Surrogate-model predictions

| crystal | method | remark | result |
|---|---|---|---|
| Li₂S (111) (Fm3̄m)/NdPO₄ (001) (P2₁/c) junction | ML-r2SCAN+rVV10 | - | work of separation per unit area 0.62 J/m² |
| Pt3Sn(111) on TiO2(101) (anatase structure) | ML-r2SCAN+rVV10 | this method failed a lab check: a work of adhesion's change between two substrates | interface separation energy 0.74 J/m² |
| MgMoN₂ (101̄2) (P6₃/mmc)/CaSe (100) (Fm3̄m) junction | ML-r2SCAN+rVV10 | - | work of separation per unit area 0.69 J/m² |
| YAg (111) (Pm3̄m)/FeAl₃Si₂ (001) (Pbcn) junction | ML-r2SCAN+rVV10 | - | work of separation per unit area 2.96 J/m² |